Pm-3m MgPd(110) on Pnma GeS(001) | ML-r2SCAN+rVV10 (remark: this method failed a lab check) | work of separation 1.07 J/m²
Im-3m Fe(100) on Pnma NdScO3(100) | ML-r2SCAN+rVV10 (remark: this method failed a lab check) | work of separation 1.61 J/m²
film of Pt$_3$Si (110) on Cu$_6$Sn$_5$ (100) | ML-r2SCAN+rVV10 (remark: this method failed a lab check) | work of separation 2.65 J/m²
film of NbAs (001) on rhombohedral Al$_2$O$_3$ (01-12), lattice match 2 | ML-r2SCAN+rVV10 (remark: this method failed a lab check) | work of separation 2.00 J/m²
film of MoP$_2$ (111) on ScPtSb (110) | ML-r2SCAN+rVV10 (remark: this method failed a lab check) | work of separation 1.97 J/m²
film of Ni$_3$B (001) on InSb (110) | ML-r2SCAN+rVV10 (remark: this method failed a lab check) | work of separation 2.36 J/m²
Pbcn AlTaO4(001) on Fm-3m PbS(100) | ML-r2SCAN+rVV10 (remark: this method failed a lab check) | work of separation 0.47 J/m²
film of GaP (110) on Ta$_2$AlC (0001), lattice match 2 | ML-r2SCAN+rVV10 (remark: this method failed a lab check) | work of separation 3.33 J/m²